# ML estimates for known or invented materials

With ML-r²SCAN, we obtain for La2RhIn3 (P6_3/mmc) an interband ε2 at 3 eV of 14.3. Calculations on Hf6V6Ga4CN (C2/m) with ML-r²SCAN yield an interband ε2 at 3 eV of 15.7. Calculations on ZrTi6Fe6 (P2_12_12_1) with ML-r²SCAN yield an interband ε2 at 3 eV of 19.5. Calculations on Ta7Pd9Pt2 (P-62m) with ML-r²SCAN yield an interband ε2 at 3 eV of 19.4.